1. Hf2LaN3 (space group P-3m1, #164): ML-r²SCAN volume 13.4 Å³/atom